Machine-learning estimates, not calculations

α-Al2O3, Mg in place of one Al atom paired with a P_Al substitution; surrogate HSE06; complex binding energy with E_F at the valence band's top: 0.14 eV
monoclinic HfO2 (space group P21/c), Sc on Hf's site next to Si on Hf's site; ML-predicted HSE06; binding energy for all-neutral constituents: 0.68 eV